Surrogate-model predictions for materials that may not exist (not calculations):

When hexagonal CaNi$_{3}$ZnAl [P$\bar{6}$m2] is calculated with ML-r²SCAN, the free-carrier plasma frequency is 4.91 eV.

When amorphous Sn24Sb16Si7P53 is calculated with ML-r²SCAN (remark: a learned potential made the glass), the zero-frequency dielectric constant is 24.7.

When amorphous LaSiAlO$_{x}$ (La:Si:Al = 56:23:21) is calculated with ML-r²SCAN with HSE06's shift (remark: a learned potential made the glass; this method failed a lab check), the predicted Tauc gap is 5.82 eV.

When the Pd(001)/SrO(001) (rock salt structure) interface is calculated with ML-r²SCAN+rVV10 with HSE06 band edges, the Schottky barrier height for electrons is 2.67 eV.